Estimated by a model fitted to DFT

Na on Ge's site next to Si on Ge's site in α-quartz GeO2 (space group P3121) was studied in surrogate DFT-HSE06 (remark: shallow levels aren't counted), where its ε(2+/+) − Ev equals 0.55 eV.

Within estimated DFT-HSE06, Sr on Ga's site next to Te on O's site in β-Ga2O3 (space group C2/m) (remark: shallow levels aren't counted) is found to have an ε(3+/+) − Ev of 1.35 eV.

Fe_Al–In_Al in aluminum nitride was studied in ML-predicted DFT-HSE06 (remark: shallow levels aren't counted), where its ε(0/-) − Ev equals 3.38 eV.

Within surrogate DFT-HSE06, As on Si's site next to interstitial Cu in α-quartz SiO2 (space group P3221) (remark: shallow levels aren't counted) is found to have an ε(2+/+) − Ev of 2.25 eV.

Within ML-predicted DFT-HSE06, N_O–Sc_Hf in polar orthorhombic hafnium oxide (space group Pca21) (remark: shallow levels aren't counted) is found to have an ε(3+/2+) − Ev of 1.34 eV.

Within ML-estimated DFT-HSE06, Al on Mg's site next to Hf on Mg's site in MgO (space group Fm-3m) (remark: shallow levels aren't counted) is found to have an ε(2+/+) − Ev of 5.28 eV.

P on Si's site next to interstitial H in diamond cubic Si (space group Fd-3m) was studied in ML-predicted DFT-HSE06 (remark: shallow levels aren't counted), where its ε(2+/0) − Ev equals 0.08 eV.

Nb_In–W_In in IGZO (space group P2/m) (ordered arrangement of the alloy atoms) was studied in surrogate DFT-HSE06 (remark: shallow levels aren't counted), where its ε(4+/3+) − Ev equals 2.09 eV.

Within ML-predicted DFT-HSE06, Mg_Si–Sc_Si in disilicon dinitride oxide (space group Cmc21) (remark: shallow levels aren't counted) is found to have an ε(-/2-) − Ev of 2.22 eV.

Ga_As–C_i in gallium arsenide was studied in ML-DFT-HSE06 (remark: shallow levels aren't counted), where its ε(-/2-) − Ev equals 1.14 eV.

V_Al–V_Al in rhombohedral lanthanum aluminate (space group R-3c) was studied in estimated DFT-HSE06 (remark: shallow levels aren't counted), where its ε(0/-) − Ev equals 1.19 eV.

Within ML-estimated DFT-HSE06, W_Ga–V_As in CuAu-type In0.5Ga0.5As (ordered arrangement of the alloy atoms) (remark: shallow levels aren't counted) is found to have an ε(+/0) − Ev of 0.49 eV.